Task: estimate the ML-r²SCAN result for a (010) slab of monoclinic C$_7$H$_6$O$_3$S [P2$_1$/c, #14] (from the bulk band edges).
Answer: ionization energy 5.61 eV

Q: What does ML-r²SCAN give for a (20-1) slab of monoclinic CsMn$_4$O$_8$ [C2/m, #12] (from the bulk band edges)?
A: The ionization energy is 3.62 eV.

Q: What does ML-HSE give for a (100) slab of cubic Ba$_4$CuAlSb$_4$ [I2$_1$3, #199] (from the bulk band edges)?
A: The ionization energy is 3.44 eV.

Q: What does ML-r²SCAN give for a (001) slab of orthorhombic TmH$_2$RuSe$_4$O$_{12}$ [Amm2, #38] (from the bulk band edges) (remark: 4f levels left out)?
A: The ionization energy is 5.81 eV.

Q: What does ML-HSE give for the (010) surface of Ag2InF5 [Cmcm] (from the bulk band edges)?
A: The ionization energy is 8.00 eV.

Task: estimate the ML-HSE result for a (010) slab of triclinic Y$_2$Co(SO$_4$)$_2$(TeO$_3$)$_2$ [P-1, #2] (from the bulk band edges).
Answer: ionization energy 7.40 eV

Task: estimate the ML-r²SCAN result for the (100) surface of Sc2Cu(SO4)2·2H2O [P21/c] (from the bulk band edges).
Answer: ionization energy 6.56 eV

Task: estimate the ML-HSE result for a (001) slab of triclinic NaCuZr$_2$F$_{11}$ [P-1, #2] (from the bulk band edges).
Answer: ionization energy 9.55 eV

Task: estimate the ML-r2SCAN+rVV10 result for a (0001) slab of rhombohedral K$_4$ZnP$_2$ [R-3m, #166] (from the bulk band edges).
Answer: ionization energy 2.46 eV

Q: What does ML-HSE give for a (010) slab of triclinic Ca$_3$Ga$_3$N$_5$ [P-1, #2] (from the bulk band edges)?
A: The ionization energy is 4.18 eV.

Task: estimate the ML-r2SCAN+rVV10 result for a (010) slab of orthorhombic Ac$_3$BiSe$_6$ [Cmc2$_1$, #36] (from the bulk band edges).
Answer: ionization energy 5.88 eV

Task: estimate the ML-r²SCAN result for the (001) surface of Rb2Cu2SeO6 [C2/m] (from the bulk band edges).
Answer: ionization energy 2.07 eV

Task: estimate the ML-r2SCAN+U+rVV10 result for a (110) slab of monoclinic BaF$_4$ [C2/c, #15] (from the bulk band edges).
Answer: ionization energy 8.14 eV

Task: estimate the ML-r²SCAN result for a (100) slab of monoclinic PbMg$_2$O$_4$ [P2$_1$/c, #14] (from the bulk band edges).
Answer: ionization energy 6.63 eV

Q: What does ML-HSE give for the (10-11) surface of Sr4PdSe3 [R-3m] (from the bulk band edges)?
A: The ionization energy is 3.82 eV.

Task: estimate the ML-r²SCAN result for the (10-10) surface of NaZnP [P63/mmc] (from the bulk band edges).
Answer: ionization energy 3.24 eV